README: all listed values are machine-learned estimates of what the stated method would give and should not be cited as calculations or measurements. Some random noise has been added.

The surrogate HSE06 result for the neutral-pair binding energy of substitutional Mg on the Si site with Cu occupying one Ge site as its nearest neighbour in SiGe, ordered as zinc blende (the real alloy is random) is about 1.2 eV.
The surrogate HSE06 result for the defect-pair binding energy of the nearest-neighbour configuration of one vanadium atom in an interstitial position and the F-on-Ge substitution in SiGe (remark: all defects neutral) is about 2.4 eV.
What does surrogate HSE06 give for the total binding energy of a vacancy with one C and three Sn on neighbouring lattice sites in germanium (remark: all defects neutral)? about 1.6 eV.
As for a single C atom replacing Ga next to Br on the N sublattice in wurtzite GaN (remark: all defects neutral), the defect-pair binding energy with surrogate HSE06 comes out at 2.2 eV.
The predicted relaxed adhesion energy (work per area to split the interface, minimized over which surface keeps the impurity) for In(101) bonded to TaN(110) (rock salt structure) with Al at 1/4 monolayer coverage in between (remark: not checked against measurements), using surrogate r2SCAN, is 1.5 J/m².
Method: surrogate HSE06; property: pair binding strength (energy by which the neutral pair lies below its separate neutral constituents); structure: a defect pair in monolayer MoSe2 with an added Pt atom on top of the layer next to Bi substituting for Se; value: 1.5 eV.
Based on surrogate r2SCAN+rVV10, the relaxed work of separation (cost per unit area of detaching the film, with the impurity on the more favourable face) for the Ni(111)/β-silicon nitride-type Si3N4(0001) interface after the addition of Cl at 0.44 monolayer coverage (remark: this method failed its lab check) is estimated at 0.49 J/m2.
For interstitial O at the boundary between Ge(111) and a film of Al (remark: an idealized interface), we find the surrogate r2SCAN interfacial segregation energy to be about -2.2 eV.
With surrogate HSE06, the attachment energy (one extra neutral interstitial joining a neutral cluster, positive if bound) for silicon containing Ta at an interstitial site attached to the BV complex is 4.2 eV.
